Learned estimates of DFT results for materials that may not exist

We ran ML-r2SCAN on LaTaSi [P-31m, No. 162] and found that its highest plasma frequency ωp in any direction is 3.48 eV.
When FrRb3Cu4Sb2As2 [P-42m, No. 111] is calculated with ML-r²SCAN+rVV10 shifted to the HSE06 gap, the photovoltaic efficiency limit of a 0.5 μm film from direct optical transitions is 25.2 %.
We ran ML-r²SCAN+rVV10 on a film of I41/a HfGeO4(001) on Pm-3m SrTl(100) and found that its closest atomic contact across the interface is 2.46 Å.
When MgZn3Ni4Ge4 [P-3m1] is calculated with ML-r2SCAN, the imaginary dielectric function ε2 (interband only) at 3 eV is 12.8.
When Pd4Pt5Na [P4/mmm, No. 123] is calculated with ML-r2SCAN, the ωp,min is 3.83 eV.
When Zr8Ti7Ir3O36 [P31m] is calculated with ML-r2SCAN, the highest thickness coupling coefficient k_t² is 0.73 %.
When MgNi6Sn [P-6m2, No. 187] is calculated with ML-r2SCAN, the spin polarization P of the electric current is 35 %.
When chalcopyrite Ga0.5In0.5Sb (T = 300 K) is calculated with ML-r²SCAN+rVV10, the four-phonon percentage of the total scattering rate of heat-carrying phonons is 16.9.